Q: What does ML-hybrid DFT (HSE06) give for the Ca5GeP2(111) surface in P2_1/c, no. 14 (from the bulk band edges)?
A: The ionization potential is 2.68 eV.

Q: What does ML-DFT (r2SCAN) give for SbSr on amorphous HfSiO4 (remark: a learned potential made the glass; this method failed a lab check)?
A: The effective work function (EWF) is 3.74 eV.

Task: estimate the ML-DFT (r2SCAN) result for Bi4Ir6O19 in I23, no. 197.
Answer: plasma frequency ωp 0.99 eV

Q: What does ML-r2SCAN+rVV10 give for the rhombohedral CuRhO2(11-20)/rhombohedral Al2O3(0001) interface (remark: this method failed a lab check)?
A: The ideal work of separation (W_sep) is 1.81 J/m2.